Estimates for ideal, clean interfaces

formula  method  remark  work of separation [J/m²]
Im-3m Mo(110) on P42/mnm RuO2(100)  ML-estimated r2SCAN+rVV10  -  4.78
TiC(100) on an IrO₂(100) substrate  ML-estimated r2SCAN+rVV10  -  3.19
V(110)/Si₂N₂O(010) interface  ML-estimated r2SCAN+rVV10  this method failed its lab check  3.14
CoAl(110) on a SrMoO₄(001) substrate  ML-estimated r2SCAN+rVV10  this method failed a lab check: work of separation  0.82
InP(110) on a LaCuO₂(011̄2) substrate  ML-estimated r2SCAN+rVV10  -  0.61
Nb₃Au(111) on a Pt₆Si₅(001) substrate  ML-estimated r2SCAN+rVV10  -  3.92
Pb(100) on a Ta₂Ni(110) substrate  ML-estimated r2SCAN+rVV10  -  2.63
I41md TaAs(001) on R-3 BaSnF6(11-20)  ML-estimated r2SCAN+rVV10  this method failed a lab check: work of separation  0.17
Pd₄S(100) on a Bi₂O₃(010) substrate  ML-estimated r2SCAN+rVV10  this method failed a lab check: work of separation  1.1
Ti₃InN(100) on a LaCuOSe(100) substrate  ML-estimated r2SCAN+rVV10  this method failed a lab check: work of separation  1.87
KZnF₃(110) on a BaO(100) substrate  ML-estimated r2SCAN+rVV10  -  0.45
YAlO₃(110) on a c-BN(111)A substrate  ML-estimated r2SCAN+rVV10  -  2.71
Bi(0001) on a TlBr(100) substrate  ML-estimated r2SCAN+rVV10  this method failed a lab check: work of separation  0.27
Hf₃AlN(010) on a Ge(110) substrate  ML-estimated r2SCAN+rVV10  this method failed a lab check: work of separation  3.65
CuS₂(100) on a NaF(100) substrate  ML-estimated r2SCAN+rVV10  this method failed a lab check: work of separation  0.25
Ti₈C₅(011̄2) on a Nb₂C(100) substrate  ML-estimated r2SCAN+rVV10  -  2.91
P4/mmm BaNb4O6(001) on P4/mbm Nb3B2(100)  ML-estimated r2SCAN+rVV10  -  2.3
I41/a CaWO4(001) on P-421m BaTe3(001)  ML-estimated r2SCAN+rVV10  -  0.26
FeRh(110) on a Zn₂SnO₄(010) [spinel (110)] substrate  ML-estimated r2SCAN+rVV10  this method failed a lab check: work of separation  3.67
HoTl(111) on a CaGe₂O₅(010) substrate  ML-estimated r2SCAN+rVV10  this method failed a lab check: work of separation  2.27
NdGa₂(101̄2) on an Al(111) substrate  ML-estimated r2SCAN+rVV10  -  1.9
MoB₂(101̄4) on an AlTi₄N₃(0001) substrate  ML-estimated r2SCAN+rVV10  -  5.08
CuGaS₂(110) on a K₂S(110) substrate  ML-estimated r2SCAN+rVV10  -  0.71
Pd₄S(100) on a Rh₂P(110) substrate  ML-estimated r2SCAN+rVV10  -  3.13